# Output of a DFT surrogate for known or invented materials

With ML-r2SCAN, we obtain for AlHfSiZrO$_x$ glass (Al:Hf:Si:Zr = 68:13:11:8) (remark: a learned potential made the glass) a total dielectric constant (electronic + ionic) of 10.3. With ML-r2SCAN, we obtain for Y$_{16}$Sc$_3$Al$_{13}$Ag$_8$ (space group P$\bar{6}$2m) an E$_f$ of -0.43 eV/atom. Calculations on Ti2TaO2(PO4)2 (space group P21/c) with ML-r2SCAN+U and HSE06 yield an electronic contribution to the dielectric constant of 3.62. Calculations on TlYMnSe$_3$ (space group Cmcm) with ML-r2SCAN+rVV10 yield an effective mass of electrons of 2.40 m_0. Calculations on Mg$_4$Ni$_2$O$_9$ (space group P$\bar{1}$) with ML-r2SCAN+U and HSE06 yield an electronic contribution to the dielectric constant of 5.20. With ML-HSE06, we obtain for Mg3SrON2 (space group P4/mmm) an estimated energy band gap of 2.11 eV. With ML-r2SCAN, we obtain for TlHfSbS$_6$ (space group P4$_2$nm) a m$_h$* of 0.97 m_0. Calculations on the Ba$_x$Pb$_{1-x}$TiO$_3$ (x = 0.5)/La$_{0.5}$Bi$_{0.5}$Al$_{0.25}$Sc$_{0.75}$O$_3$ heterojunction (substrate: BaSn$_{0.25}$Ti$_{0.75}$O$_3$(001)) with an ML model of a dielectric-dependent hybrid with spin–orbit coupling (remark: this method failed a lab check) yield a CBO (second layer − the first layer) of 1.19 eV. With ML-r2SCAN, we obtain for an isolated Mn solute atom in Rh (space group Fm$\bar{3}$m) a solution enthalpy referenced to the pure solute element of -0.84 eV. With ML-HSE06, we obtain for a native S interstitial (S$_{i}$) in ordered Cd$_{0.5}$Mg$_{0.5}$S (space group P$\bar{4}$m2) (remark: further charges may be stable) a transition level ε(+1/0) measured from the VBM of 0.56 eV. Calculations on the (001) Er$_3$SiTe$_2$ surface (space group Immm) with ML-r2SCAN+rVV10 yield a surface energy of 0.78 J m⁻². Calculations on Ac8HfO14 (space group Pmc21) with ML-HSE06 yield an estimated energy band gap of 4.25 eV.